Predictions of a model fitted to DFT (not simulated directly):

| Crystal | Method | Remark | Electron Schottky barrier [eV] |
|---|---|---|---|
| hexagonal Cr2AlC(10-10)/orthorhombic InGaN2(100) [wurtzite (11-20)] | ML-r2SCAN+rVV10 with HSE06 band edges | this method failed a lab check | -0.12 |
| WC-type MoP(0001)/tetragonal PrOBr(001) | ML-r2SCAN+rVV10 with HSE06 band edges | this method failed a lab check; 4f levels left out | 1.36 |
| tetragonal WSi2(101)/rhombohedral RbLuSe2(0001), lattice match 2 | ML-r2SCAN+rVV10 with HSE06 band edges | this method failed a lab check | 2.69 |
| R-3m Bi(01-12) on P3121 BeF2(10-10) | ML-r2SCAN+rVV10 with HSE06 band edges | this method failed a lab check | 3.37 |
| AlB2-type ThNi2(10-11)/triclinic HfZrO4(001) [baddeleyite (001)] | ML-r2SCAN+rVV10 with HSE06 band edges | this method failed a lab check | 0.99 |
| cubic CoSi2(110)/cubic PbS(110) | ML-r2SCAN+rVV10 with HSE06 band edges | this method failed a lab check | -0.09 |
| R-3m Pt3Te4(0001) on Amm2 BaTiO3(100) | ML-r2SCAN+rVV10 with HSE06 band edges | this method failed a lab check | 1.18 |
| P-6m2 WN(10-10) on Fm-3m CaSe(100), fit 2 | ML-r2SCAN+rVV10 with HSE06 band edges | this method failed a lab check | 2.24 |
| hexagonal SrAg5(10-10)/zircon-type ZrSiO4(110) | ML-r2SCAN+rVV10 with HSE06 band edges | this method failed a lab check | 1.26 |
| fcc Pb(100)/L-Mg2NF(001) | ML-r2SCAN+rVV10 with HSE06 band edges | this method failed a lab check | 1.69 |
| cubic LiZn(111)/orthorhombic LaOS(201) | ML-r2SCAN+rVV10 with HSE06 band edges | this method failed a lab check | 0.89 |
| trigonal IrGe4(0001)/rhombohedral BaNiF6(11-20) | ML-r2SCAN+rVV10 with HSE06 band edges | this method failed a lab check | 0.51 |